Estimates, from a fitted model

ML-estimated band gap [electronvolts]
vanadium bismuth oxide (V3BiO9) = 2.09
yttrium gallium nitride (Y0.16Ga0.84N) = 3.20
Cmcm BaCdSeO = 2.50
potassium copper tin selenide (K2CuSnSe4) = 1.49
magnesium titanium oxide (Mg0.2Ti0.8O2) = 3.15
KAs5PbO9 = 3.17
CsCdI3 = 3.25
lanthanum chromium nitride (LaCrN3) (R3c) = 0.84
Cs2In2.4Nd0.6CuSe6 = 1.80
strontium magnesium tantalum oxide (Sr3MgTa2O9) = 4.49
gadolinium lanthanum indium sulfide (Gd0.05La0.95In3S6) = 1.19
H2Zr2O5 = 5.18
Ni(GeP)3 = 0.74
thallium gallium indium sulfide (TlGa0.95In0.05S2) = 2.70
Cc Li2Ga2Ge0.4Si0.6Se6 = 2.74
copper aluminum fluoride (CuAlF4) (P-42c) = 4.59
Cu0.01Bi2S0.09Te2.91 = 0.22
gallium silver telluride (Ga9AgTe14) = 1.08
zinc mercury selenide (Zn0.45Hg0.55Se) = 0.73
rubidium sodium rhenium oxide (Rb0.6Na0.4ReO4) = 4.37
NaSbAs2S6 = 1.96
NaIn2Se3Cl = 2.32
Mg3Te3BrO8 = 4.22
Ni0.6Mn0.4C2O2 = 2.91